Crystal	Symmetry	System	Method	Remark	Result
TiIrCuAl	F-43m, cubic	-	ML-DFT-r2SCAN	-	heat of formation -0.72 eV per atom
ZnCuAgGeS4	P-1, triclinic	substitutional N on the S site	ML-DFT-HSE06	further charges may be stable	(+/0) level relative to the valence band maximum 0.01 eV
K8FeRhO8	Cmm2, orthorhombic	300 K	ML-r2SCAN+U	-	phonon thermal conductivity of the isotopically pure crystal 1.00 W/m-K
Fr2NaMoF6	Fm-3m, cubic	-	ML-r2SCAN+U	-	modulus of rigidity 21.4 GPa
Fr2RbBiI6	C2/c, monoclinic	-	ML-r2SCAN+rVV10	-	hole eff. mass 3.3 mₑ
MnCoNiBe	F-43m, cubic	-	ML-DFT-r2SCAN	-	unscreened plasma frequency 4.76 eV
amorphous Hf78Ti16Cr6 oxide	-	-	ML-DFT-r2SCAN	a learned potential made the glass	low-frequency dielectric constant 20.1
SiYBON glass (22.8 at.% Si, 16.6 at.% Y, 2.1 at.% B, 28.7 at.% O and 29.9 at.% N)	-	-	ML-r2SCAN+rVV10	a learned potential made the glass	modulus of elasticity 128 GPa
CsMnTc2O8	C2/m, monoclinic	-	ML-DFT-r2SCAN	-	heat of formation -1.79 eV per atom
Sn3PS4F3	R3	(11-20) surface, from the bulk band edges	ML-r2SCAN+U	-	valence band maximum below the vacuum level 6.12 eV
EuSnI4	P2/c, monoclinic	-	ML-DFT-r2SCAN	-	high-frequency dielectric constant 5.00
Al0.0625Ga0.9375As/Al0.75Ga0.25As0.6875Sb0.3125 on Al0.9375Ga0.0625As(001)	-	-	ML-HSE06 + spin-orbit coupling	this method failed a lab check	conduction band step from the first layer to the second layer 0.16 eV
ScB2/O-terminated diamond(111) Schottky junction	-	-	ML-DFT-r2SCAN	-	interface energy -6.24 J m⁻²
Ba6SnO8	Fm-3m, cubic	-	ML-DFT-r2SCAN	-	ε(0) 21.7
monolayer MoSe2 on a Mg(10-10) electrode	-	-	ML-r2SCAN+rVV10	-	unrelaxed work of separation W_sep 0.55 J m⁻²
LaGa0.25Sc0.75O3/AgTaO3 interface, pseudomorphic on PrScO3(001)	-	-	an ML model of a dielectric-dependent hybrid + spin-orbit coupling	this method failed a lab check	valence band step from the second layer to the first layer -0.67 eV
Ca3La4Ag4Rh4	P4/mbm, tetragonal	-	ML-DFT-r2SCAN	-	bulk modulus 62 GPa
Pt(111) contact on RbN3(100)	-	-	ML-r2SCAN+rVV10 with HSE06 band edges	this method failed a lab check	ΦBn 3.16 eV
silicon yttrium scandium oxide glass (Si0.41Y0.3Sc0.29O1.705)	-	-	ML-DFT-HSE06	a learned potential made the glass	estimated gap with tail states 5.61 eV
amorphous Si85Ta15 oxynitride with 36% N	-	-	ML-DFT-r2SCAN	a learned potential made the glass	estimated gap with tail states 2.38 eV
Al0.0625Ga0.9375As/GaAs0.5P0.5 interface, pseudomorphic on InP(001)	-	-	ML-HSE06 + spin-orbit coupling	this method failed a lab check	valence band step from the second layer to the first layer 0.06 eV
Y6GaSi2	Immm, orthorhombic	-	ML-DFT-r2SCAN	-	bulk modulus 63 GPa
Mn2VRe3 (10-17)	R-3m, rhombohedral	-	ML-DFT-r2SCAN	-	work function 4.24 eV
Ba2RuF8	C2/m, monoclinic	-	ML-DFT-HSE06	-	estimated bandgap 2.85 eV
Ca2MgP2	Cmc2_1, orthorhombic	-	ML-r2SCAN and r2SCAN+rVV10	-	high-frequency dielectric constant 7.05
CaBiO(BO3)	Pnma, orthorhombic	-	ML-DFT-r2SCAN	without LO-TO splitting	highest Γ-point phonon frequency 1357 cm-1
Tl(0001)/CeO2(110) (fluorite type)	-	-	ML-r2SCAN+rVV10 with HSE06 band edges	-	ΦBn 0.98 eV
NbSbF10	P-1	-	ML-r2SCAN and r2SCAN+rVV10	-	high-frequency dielectric constant 2.19
amorphous Mo41W59	-	-	ML-DFT-r2SCAN	a learned potential made the glass	ΔEf 0.40 eV per atom
Sc4PtIr2Ag	R-3m	-	ML-DFT-r2SCAN	-	heat of formation -0.97 eV per atom
Hg0.1875Zn0.6875Cd0.125Se/GaAs0.125P0.875 interface, pseudomorphic on ZnSe0.9375Te0.0625(001)	-	-	ML-HSE06 + spin-orbit coupling	this method failed a lab check	conduction band step from the first layer to the second layer 0.50 eV
As3GaMn2	Cm	-	ML-r2SCAN+rVV10	-	modulus of rigidity 28.0 GPa